Estimated by a model fitted to DFT

Calculations on W on Ga's site next to Y on Ga's site in wurtzite GaN (space group P63mc) with surrogate HSE06 yield an energy released by the reaction W_Ga(+1) + Y_Ga(0) → W_Ga–Y_Ga(+1) of 0.2 eV.

Calculations on vacancy-assisted La on Zr sites (with V_Zr) in rock-salt ZrN with surrogate r2SCAN yield an activation energy for migration of 4.15 eV.

With ML-HSE06, we obtain for S on the O sublattice next to the Si_In substitutional defect in bixbyite In2O3 a binding energy (positive if they attract) (S_O(+2) + Si_In(+1) → S_O–Si_In(+3)) of 0.49 eV.

Calculations on the W interstitial in charge state +1 in LaAlO3 (rhombohedral) with ML-estimated HSE06 yield a migration barrier of 1.64 eV.

With estimated HSE06, we obtain for a complex of a single Mg vacancy and interstitial Cl at nearest-neighbour separation in rock-salt MgO a binding energy (positive if they attract) (v_Mg(+1) + Cl_i(+1) → v_Mg–Cl_i(+2)) of 2.39 eV.

With ML-predicted HSE06, we obtain for substitutional Na on the Ga sublattice next to interstitial Li in zinc-blende GaAs a fixed-charge binding energy for Na_Ga(-1) + Li_i(+1) → Na_Ga–Li_i(0) of 0.6 eV.

Calculations on vanadium hopping between interstitial positions in fluorite-type CaF₂ (space group Fm3̄m) (charge state +3) with surrogate r2SCAN yield a migration barrier of 2.11 eV.

With surrogate HSE06, we obtain for Hf on the Al site beside As substituting for N in wurtzite AlN a defect-pair binding energy for As_N(0) + Hf_Al(+1) → As_N–Hf_Al(+1) of 0.06 eV.

With surrogate HSE06, we obtain for S on O's site next to Si on Hf's site in hafnon, HfSiO4 a binding energy (attraction positive) for S_O(+2) + Si_Hf(0) → S_O–Si_Hf(+2) of 2.38 eV.

Calculations on Ga on Al's site next to a vacancy of As in zinc-blende AlAs with surrogate HSE06 yield a stabilization energy of the pair in Ga_Al(0) + v_As(+1) → Ga_Al–v_As(+1) of 0.52 eV.

With ML-predicted HSE06, we obtain for titanium on the silicon site next to an extra, interstitial chromium atom in 4H-SiC a binding energy of the +1 complex of 0.71 eV.

With estimated HSE06, we obtain for Ca replacing an In atom next to substitutional Sn on the In sublattice in InGaZnO4 (space group P2/m) (an ordered alloy) a neutral-state association energy of 2.95 eV.

Calculations on N_int(+3) in bixbyite Y2O3 with ML-predicted HSE06 yield a rate-limiting migration barrier of 1.06 eV.

Calculations on C on O's site next to Ca on Ge's site in rutile GeO2 (space group P42/mnm) with estimated HSE06 yield a binding energy for C_O(-1) + Ca_Ge(-2) → C_O–Ca_Ge(-3) of -1.45 eV.

With ML-HSE06, we obtain for the 1NN complex of the Ti_Zn substitutional defect with Be at a site normally held by Zn in wurtzite ZnO (space group P63mc) a binding energy (positive if they attract) (Be_Zn(0) + Ti_Zn(+2) → Be_Zn–Ti_Zn(+2)) of 0.13 eV.

Calculations on the Cl interstitial and interstitial Cr on neighbouring sites in silicon with ML-predicted HSE06 yield an energy lowering upon pairing, Cl_i(+1) + Cr_i(+1) → Cl_i–Cr_i(+2) of 0.14 eV.

Calculations on Ba on Zr's site next to Zn on Zr's site in monoclinic ZrO2 with ML-estimated HSE06 yield an association energy for Ba_Zr(-2) + Zn_Zr(-2) → Ba_Zr–Zn_Zr(-4) of -0.15 eV.

With surrogate HSE06, we obtain for Nb occupying one Hf site paired with the Zr-on-Hf substitution at nearest-neighbour distance in monoclinic HfO2 a complex binding energy, Nb_Hf(0) + Zr_Hf(0) → Nb_Hf–Zr_Hf(0) of 0 eV.

With surrogate HSE06, we obtain for the Zr vacancy adjacent to Se occupying one O site in zircon-type ZrSiO4 a binding energy of the +1 complex of 5.41 eV.

Calculations on a single Ge atom replacing C next to the Ni_C substitutional defect in C (space group Fd-3m) with surrogate HSE06 (remark: shallow levels aren't counted) yield an energy of the -1/-2 transition above the valence band top of 4.19 eV.

With estimated HSE06, we obtain for a Hf atom occupying a B site beside a Ba atom occupying a B site in h-BN (space group P63/mmc) a reaction energy gain for Ba_B(-1) + Hf_B(0) → Ba_B–Hf_B(-1) of 1.05 eV.

With estimated HSE06, we obtain for substitutional Br on the O site paired with an interstitial Na atom at nearest-neighbour distance in HfZrO4 (space group Pc) (an ordered alloy) a binding energy when E_F lies at mid-gap of 0 eV.

With ML-predicted HSE06, we obtain for the first-neighbour pair formed by a single Al atom replacing W and one Re atom in place of a host W atom in 2H-WSe2 a binding energy when E_F lies at mid-gap of 0.95 eV.

With ML-HSE06, we obtain for a nearest-neighbor pair of Na in place of one Sn atom and Li at a Sn site in rutile SnO2 a binding energy (positive if they attract) (Li_Sn(-2) + Na_Sn(-2) → Li_Sn–Na_Sn(-4)) of -0.28 eV.

With estimated HSE06, we obtain for Hf on Cu's site next to Si on O's site in cuprite (Cu2O) a binding energy when E_F lies at the valence band's top of 0.31 eV.

Calculations on the Nb_B-V_B pair in charge state +2 in zinc-blende BAs with ML-estimated r2SCAN yield an activation energy for migration of 4.06 eV.

With ML-predicted r2SCAN, we obtain for In_Ti + V_Ti complex in TiC (space group Fm-3m) (rock-salt) a migration barrier of 5.36 eV.

With ML-estimated r2SCAN, we obtain for W migration by the interstitial mechanism in Al2O3 (space group C2/m) (θ-phase, charge +6) a migration enthalpy of 2.87 eV.

Calculations on B on Si's site next to Hf on Si's site in α-quartz SiO2 with ML-HSE06 yield a complex binding energy with E_F at mid-gap of 0.31 eV.

Calculations on the Sn-on-Ga substitution paired with N at a site normally held by Sb at nearest-neighbour distance in zinc-blende GaSb (space group F-43m) with ML-estimated HSE06 yield a binding energy of the neutral pair of 0.3 eV.

Calculations on C occupying one Be site in the first coordination shell of Zr at a site normally held by Be in wurtzite BeO with ML-predicted HSE06 yield a binding energy, neutral complex from neutral partners of 2.56 eV.

Calculations on the Al_Ti-Zr_Ti complex in tetragonal SrTiO3 with ML-HSE06 yield a binding energy (positive if they attract) (Al_Ti(-1) + Zr_Ti(0) → Al_Ti–Zr_Ti(-1)) of -0.12 eV.